Estimated by a model fitted to DFT

TiSi<sub>2</sub> (001) [Cmcm]/Os (10-11) [P6<sub>3</sub>/mmc] stack; surrogate r2SCAN+rVV10; ideal work of separation: 5 J m-2
P6/mmm NbB2(0001) on Pmmn CuTe(001); surrogate r2SCAN+rVV10; ideal work of separation: 2.2 J m-2
K (100) [Im-3m]/Li (110) [Im-3m] stack; surrogate r2SCAN+rVV10; ideal work of separation: 0.4 J m-2
NiSb (10-10) [P6<sub>3</sub>/mmc]/MoO<sub>2</sub> (101) [P4<sub>2</sub>/mnm] stack; surrogate r2SCAN+rVV10; ideal work of separation: 1.3 J m-2
MgPd (110) [Pm-3m]/BaTiO<sub>3</sub> (100) [P4mm] stack; surrogate r2SCAN+rVV10 (remark: this method failed a lab check: work of separation); ideal work of separation: 1.4 J m-2
Cd (0001)/valentinite-structured Sb<sub>2</sub>O<sub>3</sub> (100) interface; surrogate r2SCAN+rVV10 (remark: this method failed a lab check: a work of adhesion's change between two substrates); ideal work of separation: 0.2 J m-2
La (111)/B-ended aluminium diboride-structured AlB<sub>2</sub> (0001) interface; surrogate r2SCAN+rVV10 (remark: this method has passed no lab check, and failed one on pairs that react); ideal work of separation: 3.7 J m-2
NbP (001) [I4<sub>1</sub>md]/PbBrF (001) [P4/nmm] stack; surrogate r2SCAN+rVV10 (remark: this method failed a lab check: work of separation); ideal work of separation: 1.5 J m-2
TmAu (100) [Pm-3m]/MgS (100) [Fm-3m] stack; surrogate r2SCAN+rVV10 (remark: this method failed a lab check: work of separation); ideal work of separation: 1.5 J m-2
NiTe<sub>2</sub> (0001) [P-3m1]/Sc<sub>5</sub>Ge<sub>3</sub> (0001) [P6<sub>3</sub>/mcm] stack; surrogate r2SCAN+rVV10; ideal work of separation: 2.2 J m-2
Na (110)/scheelite-structured PbWO<sub>4</sub> (101) interface; surrogate r2SCAN+rVV10 (remark: this method failed a lab check: a work of adhesion's change between two substrates); ideal work of separation: 0.8 J m-2
Ru (10-11) [P6<sub>3</sub>/mmc]/TiSi (210) [Pnma] stack; surrogate r2SCAN+rVV10; ideal work of separation: 4.9 J m-2
LaB<sub>6</sub> (111) [Pm-3m]/Bi<sub>3</sub>Se<sub>4</sub> (0001) [R-3m] stack; surrogate r2SCAN+rVV10; ideal work of separation: 0.4 J m-2
Pa-3 CoS2(100) on Cmc21 Rb2Se3(010); surrogate r2SCAN+rVV10 (remark: this method failed a lab check: work of separation); ideal work of separation: 0.6 J m-2
Al<sub>2</sub>O<sub>3</sub> (0001) [R-3c]/GeO<sub>2</sub> (10-11) [P3<sub>1</sub>21] stack; surrogate r2SCAN+rVV10; ideal work of separation: 1.6 J m-2
Pt (111) [Fm-3m]/Cs<sub>2</sub>ZrCl<sub>6</sub> (100) [Fm-3m] stack; surrogate r2SCAN+rVV10 (remark: this method failed a lab check: work of separation); ideal work of separation: 0.3 J m-2